# Properties predicted by machine learning for possibly hypothetical materials

[an ML model of the study of adsorption in HSE06+D4 (starting from r²SCAN's structures)] La2BiScO6 (R-3), (11-20) surface: adsorption energy of H2O by HSE06+D4 = -0.92 eV
[ML-r2SCAN] monoclinic HgMg₂Si₃P₆ (C2): formation energy = -0.38 eV/atom
[ML-r2SCAN] orthorhombic barium magnesium oxide Ba₂MgO₃ (Immm): hole mass = 1.45 m_e
[ML-r2SCAN] rhombohedral intermetallic Mg₁₂Zn₁₆Ag₃Rh (R3m): plasma frequency = 4.46 eV
[ML-r²SCAN+rVV10 with HSE06 band edges] Fm-3m DyH2(111) on I-42d CuPN2(101) (remark: this method failed a lab check; 4f levels left out): electron barrier = 1.81 eV
[ML-r²SCAN+rVV10 with HSE06 band edges] rhombohedral RbErS₂(101̄4) with a cubic VN(100) overlayer, fit 2 (remark: this method failed a lab check; 4f levels left out): electron barrier = 1.04 eV
[ML-r²SCAN+rVV10 with HSE06 band edges] CuAu(101)/orthorhombic perovskite-type NaTaO₃(120): electron barrier = 0.38 eV
[ML-r²SCAN+rVV10] Ag2B2SeS3 (P4122), at 300 K: isotopically pure lattice thermal conductivity = 0.93 W/(m K)